ML-DFT-r2SCAN predicts that the (001) surface plane of Ni4PdPt (C2/m, #12) has a surface energy γ of 2.0 J m⁻². ML-r²SCAN+rVV10 predicts that a-Ga2O3-WO3-Al2O3-GeO2 (molar ratio 36.6:26.9:12.7:23.9) (remark: a learned potential made the glass) has an energy of formation from the elements of -2.2 eV/atom.